At the ML-r²SCAN with HSE06's shift level, amorphous Al34Si34B28Zn4 oxide (remark: a learned potential made the glass; this method failed a lab check) shows a predicted Tauc gap of 6.30 eV. According to ML-r²SCAN, triclinic Ba₃Nd₃InGaGe₈Au₈ (P1) has a plasma energy ħω_p of 2.83 eV.